Machine-learning estimates, not calculations

With ML-predicted HSE06, we obtain for the iron–hydrogen complex (Fe$_\text{i}$–H$_\text{i}$) in gallium(III) arsenide a binding energy (positive if they attract) (Fe_i(+1) + H_i(+1) → Fe_i–H_i(+2)) of -0.17 eV.
Calculations on Al on Ge's site next to interstitial N in diamond-cubic Ge in Fd-3m with ML-estimated HSE06 yield a binding energy (positive if they attract) (Al_Ge(-1) + N_i(0) → Al_Ge–N_i(-1)) of 0.61 eV.
With ML-HSE06, we obtain for the lanthanum–titanium complex (La$_\text{Si}$–Ti$_\text{Si}$) in 4H-silicon carbide a binding energy (positive if they attract) (La_Si(0) + Ti_Si(0) → La_Si–Ti_Si(0)) of 0.26 eV.
With ML-estimated HSE06, we obtain for the barium–beryllium complex (Ba$_\text{Hf}$–Be$_\text{Hf}$) in monoclinic hafnium dioxide in P2$_{1}$/c, #14 a binding energy (positive if they attract) (between neutral defects) of 2.59 eV.
Calculations on the beryllium–vacancy complex (Be$_\text{Si}$–V$_\text{O}$) in sinoite (disilicon dinitride oxide) with estimated HSE06 yield a binding energy (positive if they attract) (Fermi level at mid-gap) of 1.02 eV.